Crystal  Symmetry  System  Functional  Ionization potential [eV]
(116) tetragonal LiIn₂SbS₂ surface  I-4m2  from the bulk band edges  ML-r2SCAN+rVV10  5.03